Machine-learning estimates, not calculations

Task: estimate the estimated r2SCAN+rVV10 result for hexagonal Hf₅Ge₃(101̄0) covered by hexagonal Ti₂GaC(0001).
Answer: work of separation 4.18 J/m²

Q: What does estimated r2SCAN+rVV10 give for monoclinic Cu₂SiSe₃(010) covered by fcc silver(100) (remark: this method failed a lab check: work of separation)?
A: The work of separation is 1.09 J/m².